Within ML-r²SCAN+rVV10, FrLaSeS [R3m] is found to have a hole density of states mass of 3.2 m_e.
NaCs2PuO6 [Fm-3m] was studied in ML-DFT (r2SCAN), where its hole density of states mass equals 14 m_e.
Within ML-r²SCAN+rVV10, CdBe2Se3 [Cc] is found to have a hole density of states mass of 1.2 m_e.
Within ML-r²SCAN+rVV10, C14F14BrNO4 [P2_1] is found to have a hole density of states mass of 12 m_e.
Within ML-r²SCAN+rVV10, As2TeO6F2 [P-3] is found to have a hole density of states mass of 5 m_e.
Within ML-r²SCAN+rVV10, RbAlSe2 [C2/c] is found to have a hole density of states mass of 3.0 m_e.
C14H18Cl2Sb2 [P42/mnm] was studied in ML-r²SCAN+rVV10, where its hole density of states mass equals 5 m_e.
CsBiCr2O8 [P-3m1] was studied in ML-DFT (r2SCAN), where its hole density of states mass equals 8 m_e.